Neither calculated nor measured, every value below is a machine-learned model's estimate of what the named method would find. Some random noise has been added.

The short answer is that the surrogate r2SCAN work of adhesion (energy per area to part the interface into relaxed surfaces, leaving the impurity where the energy is lower) for rutile-type IrO2(110) covered first with F at 6.3 atoms per nm² and then with Au(001) (remark: not checked against measurements) is 1.3 J/m².
For the Hf interstitial and Mo at an interstitial site in adjacent positions in the fluorite CeO2 lattice, the surrogate HSE06 pair binding energy (neutral charge states, negative if unbound) is 0.3 eV.
Based on surrogate HSE06, the association energy (energy released on pairing, with all species neutral) for interstitial Cr next to Br occupying one O site in rhombohedral LaAlO3 is estimated at -0.2 eV.
Density functional theory with surrogate r2SCAN+rVV10 puts the relaxed separation work (lower of the values for leaving the impurity on the film or on the substrate) for the Al(111)/HfO2(101) (tetragonal zirconia structure) junction incorporating 6.7 Al atoms per square nanometre (remark: this method failed a lab check: a work of adhesion's change between two substrates) at about 1.5 J/m2.
If you need the work of separation (relaxed, with the impurity staying on whichever surface gives the lower energy) for the Au(111)/delafossite-type PdCoO2(01-12) junction incorporating 11.6 atoms/nm² of F (remark: this method has passed no lab check, and failed one on pairs that react), surrogate r2SCAN+rVV10 gives 1.9 J/m².
Method: surrogate HSE06; property: attachment energy (one extra neutral interstitial joining a neutral cluster, positive if bound); structure: Ge (Fd-3m) containing Na at an interstitial site attached to a complex of one vacancy and four Mg on adjoining lattice sites; value: 1.5 eV.
Question: For a single H interstitial held at the Se4V complex in silicon, what is the interstitial binding energy (relative to the existing neutral cluster and a distant neutral interstitial, positive if bound) in surrogate HSE06? Answer: about 1.7 eV.
